Estimates only: a machine-learned model predicted what each named method would give, and no value below is a calculation or measurement. Some random noise has been added.

In the case of a complex of a substitutional Cu impurity at the Ga site and a vanadium interstitial in zinc blende GaSb (F-43m, no. 216), the binding energy (positive if they attract) (between neutral defects) from estimated HSE06 hybrid DFT is 2.0 eV.
The estimated HSE06 hybrid DFT functional places the trapping energy (energy released when the neutral cluster binds one more neutral interstitial) for Zr at an interstitial site attached to a vacant site bordered by one P in substitutional positions in diamond-cubic Ge (#227) at 3.20 eV.
The estimated HSE06 hybrid DFT number for the binding energy of the complex for neutral defects (isolated defects minus complex) of a vacancy of Sn next to interstitial Li in rutile SnO2 (P42/mnm) is about 4.32 eV.
Question: For Sn on the W site complexed with interstitial N (Sn_W–N_i) in 2H-WS2 (No. 194), what is the complex binding energy (neutral pair from neutral constituents, positive means attraction) in estimated HSE06 hybrid DFT? Answer: 0.5 eV.
Estimated HSE06 hybrid DFT puts the binding energy (positive if they attract) (between neutral defects) for the (Fᵢ–Taᵢ) defect complex in InP (indium phosphide) at about 1.4 eV.
In estimated r2SCAN+rVV10, the relaxed work of separation (cost per unit area of detaching the film, with the impurity on the more favourable face) associated with a layer of Ag(001) on a substrate of TiN(110) with a sheet density of 1.2e15 C atoms per cm² sandwiched between them (remark: this method has passed no lab check, and failed one on pairs that react) is 1.6 J/m2.
Property: binding energy (positive if they attract) (between neutral defects); system: a nearest-neighbor V_C–W_Si pair in 3C-SiC; estimated HSE06 hybrid DFT value: 2.63 eV.
In the estimated r2SCAN meta-GGA description of the Mn interstitial located at the Si(110)/Lu boundary (remark: an idealized interface), the segregation energy (dopant energy at the best interface site minus that inside the semiconductor) is about -2.42 eV.
For the E_bind (positive means attraction) for neutral defects of B on Si's site next to Br on Si's site in diamond cubic Si (Fd-3m), estimated HSE06 hybrid DFT yields 1.8 eV.
Estimated energy of segregation (dopant at the optimal interface site minus dopant in the semiconductor) for interstitial Ta at the junction of La₃In (relaxed from COD 1538828) and Si(001) (remark: an idealized interface) (estimated r2SCAN meta-GGA): -2.6 eV.
Using estimated r2SCAN meta-GGA, we find that the interfacial segregation energy (energy at the preferred interface site, taking the semiconductor interior as zero) for Ti at an interstitial site at the plane of contact between Nb₃In and Si(111) (remark: an idealized interface) is -2.46 eV.
Evaluating the binding energy (positive if they attract) (between neutral defects) for a C_{O}-Wᵢ pair in alpha-Al₂O₃ with estimated HSE06 hybrid DFT gives 6.9 eV.
